Rough figures, taken from calculations and perturbed at random.

In this work, the top of the highest hop in which the guest moves for the scandium–vacancy pair moving on the gallium sublattice in zinc-blende GaSb (charge state -3) at the approximate HSE06 level is 0.68 eV.
System: the chlorine–vacancy pair moving on the tellurium sublattice in zinc-blende ZnTe (charge state +3) (remark: The guest and the vacancy have formal charges of one sign, so they may repel, and be kept together only by the definition; The lowest form's or the saddle's largest moves, in the smaller cell and then in HSE06, add up to over 0.8 Å, so HSE06's value is less sure); functional: approximate HSE06; top of the highest hop in which the guest moves: about 0.65 eV.
Using approximate HSE06, we find that the top of the highest hop in which the guest moves for the zirconium–vacancy pair moving on the aluminum sublattice in wurtzite AlN (charge state -2) is 1.46 eV.
The top of the highest hop in which the guest moves obtained with approximate r2SCAN for the carbon–vacancy pair moving on the oxygen sublattice in bixbyite Y2O3 (charge state -2) (remark: At the highest saddle the closed shell isn't the lowest electronic state) is about 2.9 eV.
Density functional theory with approximate r2SCAN puts the top of the highest hop in which the guest moves for the tantalum–vacancy pair moving on the tin sublattice in rutile SnO2 (charge state -3) at about 3.21 eV.
The table lists the approximate r2SCAN top of the highest hop in which the guest moves for the zirconium–vacancy pair moving on the hafnium sublattice in polar orthorhombic HfO2 (charge state -4) (remark: The r2SCAN search in 96 sites also met a path whose top is at only about 2.3 eV) as 3.25 eV.
Note that the approximate r2SCAN top of the highest hop in which the guest moves for the germanium–vacancy pair moving on the silicon sublattice in 4H-SiC (charge state -2, unpaired electrons: 2) is 3.00 eV.
The approximate HSE06 value of the top of the highest hop in which the guest moves for the beryllium–vacancy pair moving on the indium sublattice in bixbyite In2O3 (charge state -4) (remark: The guest and the vacancy have formal charges of one sign, so they may repel, and be kept together only by the definition) is about 1.52 eV.
For the indium–vacancy pair moving on the molybdenum sublattice in bcc Mo, the approximate r2SCAN top of the highest hop in which the guest moves is 0.4 eV.
Here the top of the highest hop in which the guest moves for S migration by the vacancy mechanism in LaAlO3 (R-3c, rhombohedral, on O's site, paired with a vacancy of O, charge +2) is given by approximate HSE06 as about 1.36 eV.
For the top of the highest hop in which the guest moves for the silicon–vacancy pair moving on the rhodium sublattice in fcc Rh, the approximate r2SCAN value is 0.32 eV.
The approximate r2SCAN data give the top of the highest hop in which the guest moves for the nickel–vacancy pair moving on the magnesium sublattice in rock-salt MgO (charge state -2, unpaired electrons: 2) as 2.11 eV.
At the approximate r2SCAN level, the top of the highest hop in which the guest moves for the platinum–vacancy pair moving on the titanium sublattice in hcp Ti is 1.11 eV.
